Estimated by a model fitted to DFT

| Compound | Method | Remark | W_sep [J/m2] |
|---|---|---|---|
| Sr2NBr(10-11) on a RbYS2(10-11) substrate | surrogate r²SCAN+rVV10 | - | 0.75 |
| P-6m2 MoP(10-10) on Pm-3m Ni3Si(110) | surrogate r²SCAN+rVV10 | - | 4.09 |
| Nb3Se4(10-10) on a ScAlN2(110) [wurtzite (10-10)] substrate | surrogate r²SCAN+rVV10 | this method failed a lab check: work of separation | 1.81 |
| FeAl6(100) on a NaAlF4(010) substrate | surrogate r²SCAN+rVV10 | this method failed a lab check: work of separation | 0.39 |
| Nb3Sn(100) on a ZnGa2S4(100) substrate | surrogate r²SCAN+rVV10 | this method failed a lab check: work of separation | 1.97 |
| Cu3Au(110) on a HfO2(011) (Pbca) substrate | surrogate r²SCAN+rVV10 | this method failed a lab check: work of separation | 1.42 |
| Ag3Sn(001) on a ZrTe(10-10) substrate | surrogate r²SCAN+rVV10 | - | 0.66 |
| Au(100) on a TbVO4(110) substrate | surrogate r²SCAN+rVV10 | this method failed a lab check: work of separation | 0.62 |
| F-43m GaAs(110) on I-42m Cu2CdGeSe4(001) | surrogate r²SCAN+rVV10 | - | 0.45 |
| ScPd3(100) on a LaPt2(110) substrate | surrogate r²SCAN+rVV10 | - | 3.01 |
| Ir(111) on BiOCl(001) (matlockite structure) | surrogate r²SCAN+rVV10 | this method failed a lab check: a work of adhesion's change between two substrates | 0.43 |
| Fm-3m CaO(100) on P42/mnm Bi2MgO6(110) | surrogate r²SCAN+rVV10 | - | 1.26 |
| LaZn(100) on an In(101) substrate | surrogate r²SCAN+rVV10 | - | 2 |
| CaWO4(001) on a MgSe(100) substrate | surrogate r²SCAN+rVV10 | - | 1.09 |
| YZn(100) on a TiGe2(010) substrate | surrogate r²SCAN+rVV10 | - | 2.68 |
| PtIn2(111) on a Ga2AsP(100) [zincblende (110)] substrate | surrogate r²SCAN+rVV10 | this method failed a lab check: work of separation | 1.02 |
| CoSi2(111) on a Nb3Te(111) substrate | surrogate r²SCAN+rVV10 | - | 3.78 |
| Fm-3m Co(111) on P63/mmc Pm(0001) | surrogate r²SCAN+rVV10 | - | 3.51 |
| P6/mmm ZrB2(10-11) on Pm-3m Ti3AlC(100) | surrogate r²SCAN+rVV10 | - | 3.98 |
| Pnma YCuS2(100) on P63/mmc WSe2(0001) | surrogate r²SCAN+rVV10 | - | 0.27 |
| NaHoS2(10-14) on a MnF2(100) substrate | surrogate r²SCAN+rVV10 | - | 0.6 |
| Ba3SnO(111) on a TaRu(101) substrate | surrogate r²SCAN+rVV10 | - | 2.19 |
| orthorhombic CsPbBr3(010) on a Cu2CdGeSe4(001) substrate | surrogate r²SCAN+rVV10 | - | 0.35 |
| In6S7(001) on a PbBr2(001) substrate | surrogate r²SCAN+rVV10 | - | 0.26 |
| Ir(111) on a Zr2Si(211) substrate | surrogate r²SCAN+rVV10 | - | 5.16 |
| Pnnm CuSe2(001) on P63mc AlN(10-10) | surrogate r²SCAN+rVV10 | this method failed a lab check: work of separation | 1.46 |
| Fd-3m LaRu2(110) on Amm2 BaTiO3(010) | surrogate r²SCAN+rVV10 | this method failed a lab check: work of separation | 1.91 |
| I41/amd YSi2(103) on P3121 IrGe4(10-10) | surrogate r²SCAN+rVV10 | - | 1.78 |
| NdCd(100) on a PtGe(001) substrate | surrogate r²SCAN+rVV10 | - | 3.22 |
| AlTi4N3(0001) on a CaH2(011) substrate | surrogate r²SCAN+rVV10 | this method failed a lab check: work of separation | 2.14 |
| Pm-3m ZrRu(111) on Fm-3m TaN(100) | surrogate r²SCAN+rVV10 | - | 3.37 |
| Ti9Se2(100) on an Au(110) substrate | surrogate r²SCAN+rVV10 | - | 3.97 |